Estimates, from a fitted model

For each compound: ML-estimated formation enthalpy [eV/atom]; ML-estimated bulk modulus [GPa]; ML-estimated Debye temperature Θ_D [K]; ML-estimated volume per atom [Å^3]
Pd4 Ti3 = -0.59 161 253 15.4
Ba6 Lu2 O17 Ti4 = -3.5 119 419 14.7
Co2 Sb1 = -0.06 144 329 14.2
O7 Os1 Sr2 Y2 = -3.0 141 418 13.8
monoclinic Mn3 Sb4 Se12 Y2 (C2/m) = -0.8 42.9 201 25
Rb2OsI6 = -0.77 13.0 96.6 40
As1 Cl5 = -0.59 7.6 149 29
Dy2Zr2S7 = -2.1 83 316 21
C1 P3 = 0.17 32.7 372 17.7
Cl2 Ga1 I3 Sn1 = -0.8 13.5 128 36
Sc0.81In0.19O2 = -3.0 181 572 11.4
AuBr4Cs = -0.9 10.7 97.2 36
SrMg(GeO3)2 = -2.6 99 467 12.5
Ge1 P2 Se6 = -0.20 17.3 158 27
Cs2 F6 Sn1 = -3.0 18.5 174 19.8
Ti0.5Ta0.5C0.95 = -0.9 293 702 10.7
Bi1 I2 Rb1 Te1 = -0.79 16.9 124 42
Ag2 Hg1 Se3 Tl2 = -0.25 31.2 127 25
Mg1 Ni5 Pt4 Ti1 = -0.41 203 326 13.3
TbIO = -3.0 40.7 204 24
KSc(SO4)2 (C2/m) = -2.3 29.2 382 14.1
Ni25 Zr21 = -0.46 133 281 16.2
monoclinic Li3 N3 W1 (Cc) = -0.75 63 424 11.4
H4 K1 N2 O6 Rb1 S2 = -1.3 21.8 287 13.0